Output of a DFT surrogate for known or invented materials:

ML-DD-RSH-CAM run on La2ZrO5 [#62], substitutional vanadium impurity at the lanthanum site (remark: further charges may be stable) finished: transition level above valence band (0/-1) = 4.4 eV
ML-r²SCAN run on β-Ga2O3(100) contacted by HfNi2Ga finished: interface energy = -0.8 J/m²
ML-r²SCAN run on a-SiO2/a-HfO2 interface with B–Ti oxide interlayer (cation ratio 50:50) (remark: a learned potential made the glass; this method failed a lab check; the HfO2 is largely crystalline) finished: threshold shift = -0.11 V
ML-r2SCAN+rVV10, without spin-orbit coupling, averaged at 300 K, over all directions run on Ac3NbO7 [#63] finished: mean hole mass = 2.1 mₑ
ML-r²SCAN run on AuMg16Sn8Si8P31 [P1] finished: shear modulus = 31 GPa
ML-r²SCAN run on Sc2Al3SbTe3Pd27 [#146] finished: plasma frequency = 2.4 eV
ML-r²SCAN run on non-crystalline hafnium aluminum oxynitride (Hf0.9Al0.1O0.915N0.69) (remark: a learned potential made the glass) finished: static dielectric constant = 23
ML-r2SCAN with hybrid band edges run on amorphous Hf0.9Y0.1O1.95 in contact with monolayer WSe2 (remark: a learned potential made the glass; this method failed a lab check) finished: electron barrier = 1.7 eV